# Output of a DFT surrogate for materials that may not exist

(01-11) trigonal Al4 Mg1 O11 Si1 Ti1 surface (#152), from the bulk band edges by ML-HSE06 -> IP 8.74 eV
tetragonal ordered LiIn0.5Al0.5S2 (#82), antisite Li on the In sublattice by ML-r2SCAN with HSE06 band edges (remark: further charges may be stable) -> trap level Et − Ev (0/1-) 1.34 eV
triclinic H7 K1 N8 Ni3 O4 (#2) by ML-r2SCAN+rVV10 -> hole effective mass mp* 5.0 m_e
orthorhombic La1 Pt10 Sr1 (#47) by ML-r2SCAN -> plasma frequency ωp 4.78 eV
glassy As34In42Se10Te14 by ML-r2SCAN+rVV10 (remark: a learned potential made the glass) -> Young's modulus 40.0 GPa
monoclinic Ge2 Rh1 Sr2 (#12) by ML-r2SCAN -> plasma frequency ωp 2.67 eV
film of orthorhombic Rb2P3 (001) on chalcopyrite AgAlTe2 (101) by ML-r2SCAN+rVV10 (remark: this method failed a lab check) -> work of separation 0.30 J/m^2
glassy W0.6La0.27Y0.13O2.4 by ML-r2SCAN (remark: a learned potential made the glass) -> static dielectric constant 13.3
NiAl2 (Fm-3m), (111) surface by ML-RPBE -> energy of adsorption of CH3 (GGA-RPBE) 0.51 eV
orthorhombic C16 Mn3 Ru1 W12 (#42), neutral vacancy on the C sublattice, C-rich conditions by ML-r2SCAN -> defect formation energy 1.09 eV
glassy Hf0.66Al0.26Sc0.08O1.83 by ML-r2SCAN+rVV10 (remark: a learned potential made the glass) -> Young's modulus 152 GPa
LaGe/AlGaSb2 (110) interface by ML-r2SCAN with HSE06 band edges (remark: this method failed a lab check) -> electron injection barrier 0.32 eV
(10-17) rhombohedral F4 La2 S1 surface (#166) by ML-r2SCAN+rVV10 -> IP 5.74 eV
monoclinic O6 Ta1 Tc1 Ti1 (#7) by ML-r2SCAN+U -> predicted Eg 0.81 eV
NiAl (110)–1L WSSe (S side down) interface by ML-r2SCAN+rVV10 with HSE06 band edges (remark: this method failed a lab check) -> electron injection barrier 0.56 eV
glassy Si–H (95 at.% Si and 5 at.% H, ρ = 2.192 g/cm³) by ML-r2SCAN+rVV10 (remark: a learned potential made the glass) -> energy of formation ΔEf 0.27 eV/atom
hexagonal N1 Re1 (#194) by ML-r2SCAN -> bulk modulus K 367 GPa
Ga3Sr on an a-HfSiO4 substrate by ML-r2SCAN (remark: a learned potential made the glass) -> unrelaxed interfacial separation energy per unit area 1.53 J/m^2
glassy Hf0.48Si0.34B0.11Ti0.07O1.945 by ML-r2SCAN+rVV10 (remark: a learned potential made the glass) -> energy of formation ΔEf -3.28 eV/atom
AlAs0.6875P0.3125/GaAs0.5P0.5 heterojunction (substrate: Al0.5625Ga0.4375As(001)) by ML-HSE06+SOC (remark: this method failed a lab check) -> conduction band discontinuity ΔEc (positive if higher in the second layer) 0.31 eV
(001) monoclinic N14 O6 Si17 surface (#4) by ML-r2SCAN -> IP 5.46 eV
CaTi0.5Ge0.5O3/Ca0.5Pb0.5ZrO3 heterojunction (substrate: BiAl0.75Sc0.25O3(001)) by an ML model of a dielectric-dependent hybrid+SOC (remark: this method failed a lab check) -> conduction band discontinuity ΔEc (positive if higher in the second layer) 0.65 eV
P (R-3m), dilute Si solute by ML-r2SCAN+rVV10 -> ΔH_sol (elemental solute reference) 0.51 eV
orthorhombic P2 Rb3 Rh2 (#71) by ML-LDA -> modulus of rigidity (G) 13.1 GPa